Surrogate-model predictions for materials that may not exist (not calculations):

Compound & Space group & System & Theory & Remark & E(+1/0) - E$_{VBM}$ [eV] \\
\hline
CdZn$_{3}$Se$_{4}$ & P-4m2 & Ti$_\text{Zn}$ center & ML-r²SCAN+rVV10 with HSE06 band edges & further charges may be stable & 1.54 \\